Estimates for ideal, clean interfaces

Crystal	Theory	Remark	Result
orthorhombic ScAlN2 (010) [wurtzite (10-10)] on a cubic Ca3SnO (110) substrate	ML-estimated r2SCAN+rVV10	-	separation work 1.4 J m⁻²
cubic lithium hydride (100) on a cubic rubidium sulfide (111) substrate	ML-estimated r2SCAN+rVV10	-	separation work 0.2 J m⁻²
cubic Sc3InN (100) on a cubic neodymium monotelluride (100) substrate	ML-estimated r2SCAN+rVV10	-	separation work 1.8 J m⁻²
tetragonal indium (101) on a monoclinic strontium dialuminate (110) substrate	ML-estimated r2SCAN+rVV10	this method failed a lab check: work of separation	separation work 1 J m⁻²
orthorhombic lithium phosphate (110) on an orthorhombic SrSi6N8 (110) substrate	ML-estimated r2SCAN+rVV10	-	separation work 1.6 J m⁻²
Pbcn Mo2C(010) on I41/amd TbVO4(110)	ML-estimated r2SCAN+rVV10	this method failed a lab check: work of separation	separation work 1.9 J m⁻²
tetragonal titanium aluminide (110) on a trigonal tellurium (10-10) substrate	ML-estimated r2SCAN+rVV10	this method failed a lab check: work of separation	separation work 2.2 J m⁻²
orthorhombic titanium monoboride (210) on a tetragonal Mo3B2 (110) substrate	ML-estimated r2SCAN+rVV10	-	separation work 5.2 J m⁻²
orthorhombic scandium monogermanide (111) on a cubic thallium chloride (110) substrate	ML-estimated r2SCAN+rVV10	this method failed a lab check: work of separation	separation work 0.8 J m⁻²
cubic LiAlSi (110) on a cubic zinc selenide (110) substrate	ML-estimated r2SCAN+rVV10	-	separation work 1.6 J m⁻²
hexagonal titanium monoselenide (10-10) on a cubic Nb3Au (100) substrate	ML-estimated r2SCAN+rVV10	-	separation work 2.3 J m⁻²
hexagonal osmium (0001) on a hexagonal niobium diselenide (0001) substrate	ML-estimated r2SCAN+rVV10	-	separation work 1.5 J m⁻²
hexagonal zirconium monotelluride (10-11) on a monoclinic molybdenum dioxide (100) substrate	ML-estimated r2SCAN+rVV10	-	separation work 2.7 J m⁻²
cubic molybdenum (110) on a cubic YbHg (111) substrate	ML-estimated r2SCAN+rVV10	-	separation work 2.6 J m⁻²
interface between scandium (0001) and strontium fluoride (110) (fluorite type)	ML-estimated r2SCAN+rVV10	this method failed a lab check: a work of adhesion's change between two substrates	ideal work of separation (W_sep) 0.8 J m⁻²
monoclinic Ni3Sn4 (100) on an orthorhombic titanium monosilicide (110) substrate	ML-estimated r2SCAN+rVV10	-	separation work 2.8 J m⁻²